ML estimates for known or invented materials (not simulated directly)

compound  symmetry  case  theory  remark  result
Na3BP2  P21/c  Ni on Na's site  ML-r2SCAN with HSE06 band edges  further charges may be stable  (0/-) level relative to the valence band maximum 1.86 eV
amorphous Se41Te39Ge17Zr3  -  -  ML-DFT-r2SCAN  a learned potential made the glass  static k value 15.8
rhombohedral Ca2NiZn  R3m  (10-14)-oriented surface  ML-DFT-r2SCAN  -  E_vac − E_F 2.92 eV
amorphous Y2O3–In2O3–GeO2–Ga2O3 (58.3 mol% Y2O3, 20.4 mol% In2O3, 14.8 mol% GeO2, 6.5 mol% Ga2O3)  -  -  ML-r2SCAN+rVV10  a learned potential made the glass  energy of formation from the elements -3.09 eV per atom
palladium(100)/1L-Bi2Te3 contact  -  -  ML-r2SCAN+rVV10  -  work per unit area to rigidly separate the interface 2.42 J/m²
trigonal Ni2Ga3  P3m1  (11-20)-oriented surface  ML-DFT-r2SCAN  -  surface formation energy 1.36 J/m²
orthorhombic CuPd2Te2  Fmm2  Cu–Pd exchange defect, charge: 0  ML-DFT-r2SCAN  -  close anti-site pair energy 0.25 eV
cubic iron (Fe)  Fm-3m  Mo in dilute solid solution  ML-DFT-r2SCAN  -  ΔH_sol (elemental solute reference) 0.43 eV